Machine-learning estimates, not calculations

## monoclinic HfO2, (B_Hf + Nb_Hf) complex
ML-hybrid DFT (HSE06) results
association energy (B_Hf′′ + Nb_Hf′ -> (B_Hf-Nb_Hf)′′′, positive = bound): -0.02 eV

## alpha-quartz SiO2, (F_O + S_O) complex
ML-predicted hybrid DFT (HSE06) results
association energy (F_O• + S_O× -> (F_O-S_O)•, positive = bound): 0.59 eV

## GaAs, (Li_Ga + Ni_Ga) complex
surrogate hybrid DFT (HSE06) results
association energy (Li_Ga′′ + Ni_Ga′ -> (Li_Ga-Ni_Ga)′′′, positive = bound): -0.5 eV

## 2H-MoS2 [P6_3/mmc, No. 194], (Nb_Mo + Ta_Mo) complex
surrogate hybrid DFT (HSE06) results
association energy (Nb_Mo′ + Ta_Mo′ -> (Nb_Mo-Ta_Mo)′′, positive = bound): -0.58 eV

## cubic Y2O3, (Fe_Y + Hf_Y) complex
ML-predicted hybrid DFT (HSE06) results
association energy (Fe_Y•• + Hf_Y• -> (Fe_Y-Hf_Y)•••, positive = bound): -0.35 eV

## GaN, (C_i + F_i) complex
surrogate hybrid DFT (HSE06) results
association energy (C_i× + F_i′ -> (C_i-F_i)′, positive = bound): 0.94 eV

## zircon-type HfSiO4, (Cl_O + Ti_Si) complex
ML-predicted hybrid DFT (HSE06) results
association energy (Cl_O× + Ti_Si′ -> (Cl_O-Ti_Si)′, positive = bound): 1.57 eV

## quartz-type GeO2, (Na_Ge + Li_i) complex
ML-predicted hybrid DFT (HSE06) results
association energy (Na_Ge′ + Li_i• -> (Na_Ge-Li_i)×, positive = bound): 1.77 eV

## 2H-WSe2, (I_Se + W_i) complex
ML-estimated hybrid DFT (HSE06) results
association energy (I_Se• + W_i• -> (I_Se-W_i)••, positive = bound): -0.51 eV

## tungstenite (WS2) [P6_3/mmc, No. 194], (Lu_W + Te_S) complex
ML-predicted hybrid DFT (HSE06) results
association energy (Lu_W′ + Te_S× -> (Lu_W-Te_S)′, positive = bound): -0.12 eV

## CdTe, (Ag_Cd + La_Cd) complex
ML-hybrid DFT (HSE06) results
association energy (Ag_Cd′ + La_Cd• -> (Ag_Cd-La_Cd)×, positive = bound): 0.31 eV

## diamond-cubic Ge [Fd-3m], Au on Ge's site next to interstitial Co
ML-hybrid DFT (HSE06) results
association energy (Au_Ge′′ + Co_i• -> (Au_Ge-Co_i)′, positive = bound): 0.95 eV

## ZrSiO4 [I41/amd], F on O's site next to F on O's site
estimated hybrid DFT (HSE06) results
association energy (Fermi energy at the valence band edge, positive = bound): -0.18 eV

## HfZrO4 [Pc, No. 7], (Al_Zr + Ca_Hf) complex, an ordered alloy
ML-predicted hybrid DFT (HSE06) results
association energy (Fermi energy at mid-gap, positive = bound): -0.08 eV

## InP, (Ag_In + Li_In) complex
ML-estimated hybrid DFT (HSE06) results
association energy (Ag_In′ + Li_In′′ -> (Ag_In-Li_In)′′′, positive = bound): -0.3 eV

## cubic diamond (C), (F_i + Fe_i) complex
ML-predicted hybrid DFT (HSE06) results
association energy (Fermi energy at the valence band edge, positive = bound): 3.05 eV